Estimates, from a fitted model

Columns: ML-estimated thermal conductivity [W/(m K)]; ML-estimated Debye temperature [K]; ML-estimated volume per atom V₀ [Å³ per atom]; ML-estimated enthalpy of formation [eV/atom]
LaNiSeO, 2.57 265 17.5 -2.12
Ba₄Zr₂Ag₈Se₇S₅, 0.325 193 25 -1.20
Ge2ZnP4Mg (I-4), 16.3 415 21 -0.34
Mg(AgO)2, 3.82 277 13.1 -1.30
HoP₃S₉, 1.46 216 25 -0.69
AgBiTeCl2, 0.370 154 27 -0.62
SbF₅ (antimony pentafluoride), 2.57 234 15.1 -2.26
Te₅As₂ (C2/c), 1.07 166 30 0.00